Machine-learning estimates, not calculations

{"compound": "P6₃/mmc Re(10-10) deposited on Pnma YCuS₂(100)", "method": "surrogate r2SCAN+rVV10", "remark": "this method failed a lab check: work of separation", "work of separation [J/m²]": 1.89}
{"compound": "P4/nmm TaMoN(001) deposited on Fm-3m Rb₂TeCl₆(100)", "method": "surrogate r2SCAN+rVV10", "remark": "this method failed a lab check: work of separation", "work of separation [J/m²]": 0.48}
{"compound": "Fm-3m Au(100) on P42/mnm CoGa3(001)", "method": "surrogate r2SCAN+rVV10", "work of separation [J/m²]": 2.68}
{"compound": "Im-3m Cs(100) deposited on P4/mmm MnPd(001)", "method": "surrogate r2SCAN+rVV10", "work of separation [J/m²]": 1.14}